Estimates for ideal, clean interfaces

Task: estimate the ML-r2SCAN+rVV10 result for Cs₂PtC₂(101̄0) (P3̄m1) with a ZnSnF₆(011̄2) (R3̄) overlayer.
Answer: work of interfacial separation 0.72 J m-2